Predictions of a model fitted to DFT:

formula & symmetry & method & mean sound speed [km/s] \\
\hline
Ca$_2$Pd$_3$Si$_5$ & Ibam & ML-DFT-r2SCAN & 3.27 \\
BaSiN$_2$ & P2$_1$3 & ML-DFT-r2SCAN & 3.53 \\
Sr$_2$OGa$_7$ & P-4m2 & ML-DFT-r2SCAN & 2.64 \\
Sr$_3$Ga$_2$Ag & P4/mmm & ML-DFT-r2SCAN & 2.24 \\
BaCoAu & P-6m2 & ML-DFT-r2SCAN & 1.82 \\
ZnCO$_3$ & R-3c & ML-DFT-r2SCAN & 4.05 \\
BaAl2Ag3 & P6/mmm & ML-DFT-r2SCAN & 2.26 \\
CaMg$_2$Rh & Cmcm & ML-DFT-r2SCAN & 2.94 \\
CaIn$_3$Ni$_2$W$_4$ & P4/mmm & ML-DFT-r2SCAN & 2.41 \\
Sc$_6$MnSi$_2$ & P-62m & ML-DFT-r2SCAN & 4.12 \\
Cr$_2$C$_2$S & C2/c & ML-DFT-r2SCAN & 4.92 \\
Y$_2$Pd$_3$AuAs$_4$ & P-4m2 & ML-DFT-r2SCAN & 1.70 \\
Rb$_4$Nd$_3$Ti$_2$Ge$_2$IO$_{14}$ & P-1 & ML-DFT-r2SCAN & 2.71 \\
Sr6AgIn & I4/mmm & ML-DFT-r2SCAN & 1.95 \\
Ti$_3$Al$_3$CuIr$_3$Au$_2$ & P4mm & ML-DFT-r2SCAN & 2.76 \\
Hf2PdSi2 & P4/mbm & ML-DFT-r2SCAN & 3.34 \\
Ba$_3$Mg$_2$Au$_4$Ga$_2$ & P-3m1 & ML-DFT-r2SCAN & 1.34 \\
Ba$_2$Ca$_5$Sb$_3$O$_2$ & P2$_1$/m & ML-r2SCAN+rVV10 & 2.77 \\
BaSc2Ag3 & P6/mmm & ML-DFT-r2SCAN & 1.90 \\
Ca$_3$Zn$_2$In & P4/mmm & ML-DFT-r2SCAN & 2.75 \\
La3PdBi4 & Immm & ML-r2SCAN+rVV10 & 1.76 \\
Cr2MoFeN & P4/mmm & ML-DFT-r2SCAN & 4.47 \\
BaSr$_3$Ag$_4$Te$_4$Pd$_9$ & P4/mmm & ML-DFT-r2SCAN & 1.83 \\
Ti$_2$B$_3$C & Pmm2 & ML-DFT-r2SCAN & 7.23 \\
CaGa$_4$NiPt & Cmcm & ML-DFT-r2SCAN & 2.52 \\
Ba$_9$Te$_3$Os$_2$S$_3$O$_{11}$ & P3$_1$21 & ML-r2SCAN+rVV10 & 2.14 \\
Te5O4F22 & I41/a & ML-r2SCAN+rVV10 & 1.72 \\
SrNi$_3$Mn$_2$O$_8$ & P4mm & ML-r2SCAN+U & 4.21 \\
ZrMoN & P4/nmm & ML-DFT-r2SCAN & 4.65 \\
YbZn5GaSi2Au4 & P-4m2 & ML-DFT-r2SCAN & 1.71 \\
Ti4Mn3Al & P4/mmm & ML-DFT-r2SCAN & 3.91 \\
MoPbAl$_4$ & P6$_3$22 & ML-DFT-r2SCAN & 3.67 \\